Estimated by a model fitted to DFT

trigonal Zr5Te6 (11-20)/tetragonal K2PdCl4 (001); ML-estimated r2SCAN+rVV10 (remark: this method failed a lab check: work of separation); work of separation 1.13 J m-2
monoclinic Pt3Si (110)/orthorhombic YCrO3 (110); ML-estimated r2SCAN+rVV10 (remark: this method failed a lab check: work of separation); work of separation 2.21 J m-2
tetragonal Mo5Ge3 (100)/cubic Sc3InN (100); ML-estimated r2SCAN+rVV10; work of separation 2.44 J m-2
rhombohedral Sr2NI (10-14)/tetragonal CdZnTe2 (112) [zincblende (110)]; ML-estimated r2SCAN+rVV10; work of separation 0.63 J m-2